# Properties predicted by machine learning for real and hypothetical materials (not first-principles results)

When LuCu/amorphous SiO2 is calculated with ML-r2SCAN (remark: a learned potential made the glass), the work of adhesion Wad for rigid separation is 2.59 J m⁻².
When crystalline Re3Ni on amorphous HfSiO4 with 2 O/nm² between them is calculated with ML-r2SCAN (remark: a learned potential made the glass), the work of adhesion Wad for rigid separation is 1.10 J m⁻².
We ran ML-r2SCAN on crystalline Ir3Pb/amorphous Al2O3 (remark: a learned potential made the glass) and found that its work of adhesion Wad for rigid separation is 0.74 J m⁻².
We ran ML-r2SCAN on Cd3Ir/amorphous SiO2 (remark: a learned potential made the glass) and found that its work of adhesion Wad for rigid separation is 0.21 J m⁻².
When Pt/amorphous SiO2 is calculated with ML-r2SCAN (remark: a learned potential made the glass), the work of adhesion Wad for rigid separation is 0.38 J m⁻².
We ran ML-r2SCAN on AuPt on amorphous HfO2 (remark: a learned potential made the glass) and found that its work of adhesion Wad for rigid separation is 1.02 J m⁻².
We ran ML-r2SCAN on Nb3Si/amorphous HfSiO4 (remark: a learned potential made the glass) and found that its work of adhesion Wad for rigid separation is 1.56 J m⁻².
We ran ML-r2SCAN on crystalline Mo3ZrC4/amorphous Al2O3 (remark: a learned potential made the glass) and found that its work of adhesion Wad for rigid separation is 1.15 J m⁻².
We ran ML-r2SCAN on crystalline NbHfN2/amorphous HfO2 (remark: a learned potential made the glass) and found that its work of adhesion Wad for rigid separation is 1.38 J m⁻².
When Nb3Ba on amorphous Al2O3 is calculated with ML-r2SCAN (remark: a learned potential made the glass), the work of adhesion Wad for rigid separation is 1.94 J m⁻².
We ran ML-r2SCAN on largely disordered BeY/amorphous HfSiO4 (remark: a learned potential made the glass) and found that its work of adhesion Wad for rigid separation is 3.36 J m⁻².
When WNb/amorphous Al2O3 is calculated with ML-r2SCAN (remark: a learned potential made the glass), the work of adhesion Wad for rigid separation is 2.72 J m⁻².